Surrogate-model predictions

1. monoclinic hafnium dioxide (P2_1/c), O-site Si adjacent to Hf-site Zr (SiO–ZrHf): surrogate HSE06 (remark: shallow levels aren't counted) (−1/−2) double acceptor level above the valence band 3.42 eV